These calculated values have been blurred a little, so none is exact.

In approximate r2SCAN, the solute-vacancy binding energy (positive if they attract) associated with Mn migration by the vacancy mechanism in Au (Fm-3m, fcc, on Au's site, paired with a vacancy of Au) is about 0.06 eV.
Going by approximate r2SCAN, the solute-vacancy binding energy (positive if they attract) for V_Rh-mediated Ru_Rh diffusion in elemental rhodium (Rh) should be -0.03 eV.
Approximate r2SCAN | V_Nb-mediated Re_Nb diffusion in columbium (Nb) | solute-vacancy binding energy (positive if they attract) | 0.19 eV
We report the approximate r2SCAN solute-vacancy binding energy (positive if they attract) for V_Au-mediated Zn_Au diffusion in gold (Au) as 0.07 eV.
Approximate r2SCAN predicts the solute-vacancy binding energy (positive if they attract) for V_W-mediated Zn_W diffusion in wolfram (W) to be 0.3 eV.
As for V_Al-mediated Sn_Al diffusion in aluminium (Al), the solute-vacancy binding energy (positive if they attract) with approximate r2SCAN comes out at about 0.32 eV.
If approximate r2SCAN is used for V_Au-mediated Ti_Au diffusion in gold (Au), the resulting solute-vacancy binding energy (positive if they attract) is about 0.07 eV.
As for V_Ti-mediated Re_Ti diffusion in hcp titanium, the solute-vacancy binding energy (positive if they attract) with approximate r2SCAN comes out at about 0.28 eV.
In this work, the solute-vacancy binding energy (positive if they attract) for V_Ru-mediated Ni_Ru diffusion in elemental ruthenium (Ru) at the approximate r2SCAN level is about 0.06 eV.
Here the solute-vacancy binding energy (positive if they attract) for V_Ru-mediated Ti_Ru diffusion in elemental ruthenium (Ru) is given by approximate r2SCAN as 0.12 eV.
Turning to Ti migration by the vacancy mechanism in Ir (Fm-3m, fcc, on Ir's site, paired with a vacancy of Ir), the approximate r2SCAN solute-vacancy binding energy (positive if they attract) amounts to -0.13 eV.
The table lists the approximate r2SCAN solute-vacancy binding energy (positive if they attract) for V_Ir-mediated Mo_Ir diffusion in iridium (Ir) as -0.1 eV.
